Please note that all values here are machine-learned estimates of the indicated method's results, not actual calculations or measurements. Some random noise has been added.

ML-r2SCAN+rVV10 relaxed work of adhesion for the Al(111)/HfSi2(111) interface after the addition of N at 11.4 atoms per nm² (remark: this method has passed no lab check, and failed one on pairs that react): 1.5 J/m2.
With the ML-r2SCAN+rVV10 functional, the relaxed work of separation (impurity left on the energetically preferred surface) for Cu(111) deposited over 12.3 atoms/nm² of S on NiGe(111) (remark: this method has passed no lab check, and failed one on pairs that react) works out to 1.36 J/m2.
The ML-r2SCAN prediction for the relaxed separation work (lower of the values for leaving the impurity on the film or on the substrate) of the Al(001)/C54-structured TiSi2(111) junction incorporating B impurities at 3.7e14 cm⁻² (remark: not checked against measurements) is 1.67 J/m2.
[ML-r2SCAN] The impurity-modified work of separation for the AgMg(110)/Mg-ended MgB2(0001) interface after the addition of S impurities at 6.7e14 cm⁻² (remark: not checked against measurements) is 1.2 J/m2.
Evaluating the relaxed separation work for the La(111)/Al-ended Ti3AlC2(0001) junction incorporating H impurities at 1.1e15 cm⁻² (remark: not checked against measurements) with ML-r2SCAN gives about 1.85 J/m2.
Next is a layer of Sr(111) on a substrate of Al-ended V2AlC(0001) with Cr at 2.14 monolayer coverage sandwiched between them (remark: not checked against measurements), where ML-r2SCAN puts the relaxed adhesion energy (work per area to split the interface, minimized over which surface keeps the impurity) at 1.8 J/m2.
ML-r2SCAN+rVV10 | Ni(001)/MgO(001) with 13.9 atoms of Cl per square nanometre between film and substrate (remark: this method failed a lab check: a work of adhesion's change between two substrates) | relaxed work of separation (impurity left on the energetically preferred surface) | 0.7 J/m2
For the interfacial work of separation of the interface between Ca(111) and TiN(110) containing 1.75 ML of Mg (remark: not checked against measurements), ML-r2SCAN yields 1.5 J/m2.
According to ML-r2SCAN, the work of separation after relaxation for WO3(001) coated with Bi(0001), with 2.8 atoms of Cr per square nanometre at the boundary (remark: not checked against measurements) equals 0.32 J/m2.
When a layer of Cu(111) on a substrate of VB(101) with 3/4 ML of Cl sandwiched between them (remark: this method has passed no lab check, and failed one on pairs that react) is treated with ML-r2SCAN+rVV10, the relaxed work of adhesion is 1.78 J/m2.
Evaluating the work of separation for Pt(111) bonded to InTaO4(-111) with O at 1/3 monolayer coverage in between (remark: not checked against measurements) with ML-r2SCAN gives about 0.5 J/m2.
The ML-r2SCAN+rVV10 prediction for the interfacial work of separation (both surfaces relaxed, impurity retained by the one that binds it more strongly) of a film of Re(0001) on MoO2(-101) with 8.6 atoms/nm² of Mn at the interface (remark: this method has passed no lab check, and failed one on pairs that react) is 3.2 J/m2.
